{"compound": "CrB₁₁S₁₂O₅₄", "space_group": "P1", "method": "ML-r²SCAN+rVV10", "formation energy [eV per atom]": -1.77}
{"compound": "UY₂Rb₃Te₆", "space_group": "C2/m", "method": "ML-r²SCAN+rVV10", "hole mass [m_e]": 14.9}
{"compound": "Zn₂W₄Cu₂Na", "space_group": "I4/mmm", "method": "ML-r2SCAN meta-GGA", "bulk modulus [GPa]": 99}
{"compound": "NdInZnSe₃S", "space_group": "P1", "method": "ML-r²SCAN+rVV10", "mean electron effective mass [electron masses]": 0.47}
{"compound": "a-Te-In (37 at.% In, balance Te)", "method": "ML-r²SCAN+rVV10", "remark": "a learned potential made the glass", "density [g/cm³]": 5.71}
{"compound": "interface between Ru(0001) and β-gallia-structured Ga₂O₃(010)", "method": "ML-r²SCAN+rVV10", "remark": "this method failed a lab check", "work of separation [J/m²]": 2.42}
{"compound": "IrP (iridium monophosphide)", "space_group": "Pnma", "system": "(100) face", "method": "ML-r2SCAN meta-GGA", "surface energy [J/m²]": 1.04}
{"compound": "IrGaGe", "space_group": "R-3m", "method": "ML-r2SCAN meta-GGA", "plasma frequency [eV]": 6.42}
{"compound": "In₁₆Zn₁₆SrBa₇", "space_group": "P4/nmm", "method": "ML-r2SCAN meta-GGA", "plasma frequency [eV]": 3.63}
{"compound": "Sn₂GaAlNb₂", "space_group": "Pc", "method": "ML-r2SCAN meta-GGA", "bulk modulus [GPa]": 124}
{"compound": "Cu₄Hf₃Ge₂", "space_group": "P6̄2m", "method": "ML-r2SCAN meta-GGA", "resistivity at 300 K [μΩ cm]": 62}
{"compound": "AuPtLa", "space_group": "P6̄2m", "method": "ML-r2SCAN meta-GGA", "estimated band gap [eV]": 0.00}